Within ML-PBEsol, rhombohedral Mg2CoAl2 in R-3 is found to have an E_form of -0.15 eV per atom.